# Approximate values from a learned model (not calculations)

With ML-r2SCAN+rVV10, we obtain for Ba2Fe4Bi3Mg (P-4m2) an unscreened plasma energy (minimum over polarisation directions) of 1.03 eV. Calculations on Ge$_{3}$Mg$_{3}$O$_{12}$Te (No. 19) with ML-DFT-r2SCAN yield a mass per unit volume of 4.65 g/cc.